Neural-network predictions for possibly hypothetical materials (not first-principles results)

Crystal & Functional & Remark & Electron barrier [eV] \\
\hline
CaPb$_3$ contact to GaAs(110) & ML-r2SCAN with HSE06 band edges & this method failed a lab check & 0.70 \\
Ti$_3$Au contact to AlGaN$_2$(0001) & ML-r2SCAN with HSE06 band edges & this method failed a lab check & 0.76 \\
Hf$_2$Au contact to β-Ga$_2$O$_3$(100) & ML-r2SCAN with HSE06 band edges & this method failed a lab check & 0.01 \\
Ni$_2$In$_3$ contact to AlGaN$_2$(000-1) & ML-r2SCAN with HSE06 band edges & this method failed a lab check & 2.62 \\
Yb$_3$Ge$_5$ contact to Si(001) & ML-r2SCAN with HSE06 band edges & this method failed a lab check & 0.15 \\
OsB$_2$ contact to SiGe(110) & ML-r2SCAN with HSE06 band edges & this method failed a lab check & 0.72 \\
ErGa$_2$ contact to In$_2$AsP(001) & ML-r2SCAN with HSE06 band edges & this method failed a lab check; 4f levels left out & -0.22 \\
TaPt$_3$ contact to N-terminated diamond(001) & ML-r2SCAN with HSE06 band edges & this method failed a lab check & 3.39 \\
Pt$_2$Si contact to GaN(000-1) & ML-r2SCAN with HSE06 band edges & this method failed a lab check & 1.02 \\
Ti2Ga3 on Cd2SeTe(001) & ML-r2SCAN with HSE06 band edges & this method failed a lab check & -0.03 \\
Re3B on Ge(111) & ML-r2SCAN with HSE06 band edges & this method failed a lab check & 0.60 \\
ErBi contact to AlGaSb$_2$(001) & ML-r2SCAN with HSE06 band edges & this method failed a lab check; 4f levels left out & 0.41 \\
Ru$_2$B$_3$ contact to GaN(10-10) & ML-r2SCAN with HSE06 band edges & this method failed a lab check & 0.84 \\
VPd$_3$ contact to SiGe(110) & ML-r2SCAN with HSE06 band edges & this method failed a lab check & 0.77 \\
SnP$_3$ contact to Si(001) & ML-r2SCAN with HSE06 band edges & this method failed a lab check & 0.23 \\
Ti$_3$Cu$_4$ contact to AlGaN$_2$(000-1) & ML-r2SCAN with HSE06 band edges & this method failed a lab check & 1.40 \\
HfW$_2$ contact to SiGe(110) & ML-r2SCAN with HSE06 band edges & this method failed a lab check & 0.53 \\
Zr2Ag on 4H-SiC(000-1) & ML-r2SCAN with HSE06 band edges & this method failed a lab check & 1.34 \\
ScCu contact to Si(001), with Bi segregated at the interface & ML-r2SCAN with HSE06 band edges & this method failed a lab check & 0.13 \\
TaRu contact to Si(001) & ML-r2SCAN with HSE06 band edges & this method failed a lab check & 0.55 \\
ScCo2 on AlN(000-1) & ML-r2SCAN with HSE06 band edges & this method failed a lab check & 1.50 \\
ErPt$_2$ contact to AlN(000-1) & ML-r2SCAN with HSE06 band edges & this method failed a lab check; 4f levels left out & 1.87 \\
ZrNi$_2$Ga contact to Si(111), with Mo segregated at the interface & ML-r2SCAN with HSE06 band edges & this method failed a lab check & 0.37 \\
RhSb contact to diamond(001) & ML-r2SCAN with HSE06 band edges & this method failed a lab check & 4.45 \\
Pt$_3$In contact to Si(001) & ML-r2SCAN with HSE06 band edges & this method failed a lab check & 0.67 \\
MgCu$_2$ contact to ZnO(0001) & ML-r2SCAN with HSE06 band edges & this method failed a lab check & -0.44 \\
NiAl contact to 3C-SiC(110) & ML-r2SCAN with HSE06 band edges & this method failed a lab check & 0.70 \\
Zr2Cu on diamond(110) & ML-r2SCAN with HSE06 band edges & this method failed a lab check & 4.36 \\
Ti$_2$AlC contact to SiGe(110) & ML-r2SCAN with HSE06 band edges & this method failed a lab check & 0.52 \\
Ti$_3$Sb contact to β-Ga$_2$O$_3$(001) & ML-r2SCAN with HSE06 band edges & this method failed a lab check & -0.15 \\
Fe on diamond(110) & ML-r2SCAN with HSE06 band edges & this method failed a lab check & 4.14 \\
AuGa$_2$ contact to H-terminated diamond(110) & ML-r2SCAN with HSE06 band edges & this method failed a lab check & 4.91 \\